Rough figures, taken from calculations and perturbed at random.

For the work of separation for YMg(110)/YF3(010) (remark: this method failed a lab check: work of separation), the approximate r²SCAN+rVV10 value is about 0.54 J/m².
In the case of Cr(110)/In2O3(110) (remark: this method failed a lab check: work of separation), the work of separation from approximate r²SCAN+rVV10 is about 3.14 J/m².
Note on Pt3Ge2(100)/TaO2(100): work of separation with approximate r²SCAN+rVV10 is 2.26 J/m².
Entry for Ti2AlC(0001)/Cu2HgSiS4(010) (remark: this method failed a lab check: work of separation): approximate r²SCAN+rVV10 work of separation = 2.35 J/m².
Entry for TaSb2(001)/W2C(111): approximate r²SCAN+rVV10 work of separation = 4.20 J/m².
The short answer is that the approximate r²SCAN+rVV10 work of separation for cubic TaN(100)/Cu2SnTe3(010) is about 1.45 J/m².
As for P4/mmm FeNi(100) on Pnnm RuSb2(110) (remark: this method failed a lab check: work of separation), the work of separation with approximate r²SCAN+rVV10 comes out at about 2.70 J/m².
For reference, the approximate r²SCAN+rVV10 work of separation for tetragonal MoO2(101)/YH2(111) is 1.89 J/m².
Turning to Cu3Au(111) on Mo2C(110) (ζ-Fe2N structure), the approximate r²SCAN+rVV10 work of separation amounts to about 3.5 J/m².
The approximate r²SCAN+rVV10 value of the work of separation for VN(100)/MgI2(0001) (remark: this method failed a lab check: work of separation) is about 0.1 J/m².
